Estimated by a model fitted to DFT

Compound & Theory & Remark & W_sep [J m⁻²] \\
\hline
Im-3m Ta(110) covered by Pnma CoB(210) & estimated r2SCAN+rVV10 & - & 5.22 \\
F-43m CdSe(110) covered by R-3m PdCoO2(0001) & estimated r2SCAN+rVV10 & this method failed a lab check: work of separation & 2.15 \\
Pt(111)/W-terminated WC(0001) stack & estimated r2SCAN+rVV10 & this method has passed no lab check, and failed one on pairs that react & 5.69 \\
Fm-3m CaTe(100) covered by P-3m1 SnS2(0001) & estimated r2SCAN+rVV10 & - & 0.32 \\